amorphous 67.9HfO₂·25.8Y₂O₃·6.3TiO₂
functional: ML-r2SCAN+rVV10
remark: a learned potential made the glass
Young's modulus of elasticity: 132 GPa

a-Si₀.₈₃Zr₀.₁₂Ca₀.₀₅O₀.₉₃₅N₀.₆₇₇
functional: ML-r2SCAN+rVV10
remark: a learned potential made the glass
Young's modulus of elasticity: 133 GPa

a-Si₀.₅₄Na₀.₂₇Ba₀.₁₉O₀.₇₀₃N₀.₄₆₈
functional: ML-r2SCAN+rVV10
remark: a learned potential made the glass
Young's modulus of elasticity: 75 GPa

Mo₈₂Al₈W₄C₆ amorphous alloy
functional: ML-r2SCAN meta-GGA
remark: a learned potential made the glass; the modulus is about 15% above a fully relaxed glass's
Young's modulus of elasticity: 180 GPa

a-Si₃₉N₃₇O₈H₁₆ (mass density 2.185 g cm⁻³)
functional: ML-r2SCAN+rVV10
remark: a learned potential made the glass
Young's modulus of elasticity: 108 GPa

Co₇₃Fe₄B₁₆C₇ amorphous alloy
functional: ML-r2SCAN meta-GGA
remark: a learned potential made the glass; the modulus is about 15% above a fully relaxed glass's
Young's modulus of elasticity: 178 GPa

amorphous 54.3Lu₂O₃·27.6ZrO₂·10.3P₂O₅·7.8La₂O₃
functional: ML-r2SCAN+rVV10
remark: a learned potential made the glass
Young's modulus of elasticity: 108 GPa

a-Si₀.₈₄Ti₀.₁₆O₁.₃₅₇N₀.₄₂₉
functional: ML-r2SCAN+rVV10
remark: a learned potential made the glass
Young's modulus of elasticity: 103 GPa

a-B₅₂C₄₈ (mass density 1.830 g cm⁻³)
functional: ML-r2SCAN+rVV10
remark: a learned potential made the glass
Young's modulus of elasticity: 186 GPa

amorphous Sr66Si31Ca3 oxide
functional: ML-r2SCAN+rVV10
remark: a learned potential made the glass
Young's modulus of elasticity: 61 GPa

Co₅₇Sc₂₁B₂₂ amorphous alloy
functional: ML-r2SCAN meta-GGA
remark: a learned potential made the glass; the modulus is about 15% above a fully relaxed glass's
Young's modulus of elasticity: 141 GPa

amorphous Al63B37 oxynitride with 12% N
functional: ML-r2SCAN+rVV10
remark: a learned potential made the glass
Young's modulus of elasticity: 126 GPa